These calculated values have been blurred a little, so none is exact

monoclinic HfO2 [P21/c], Ba–Ba complex (Ba_Hf–Ba_Hf) / approximate HSE06 (remark: Ba_Hf–Ba_Hf(-2) has rearranged away from the named sites) / transition level below conduction band (-2/-4): 3.48 eV